| Formula | Space group | Method | Band gap Eg neglecting spin-orbit coupling (r2SCAN) [eV] |
|---|---|---|---|
| Ca2PN3 | No. 64 | ML-r²SCAN | 3.06 |
| CdBe3S4 | No. 160 | ML-r²SCAN | 2.60 |
| CsNa2Bi | No. 225 | ML-r²SCAN | 0.74 |
| CoSbO3 | No. 221 | ML-r²SCAN | 0.74 |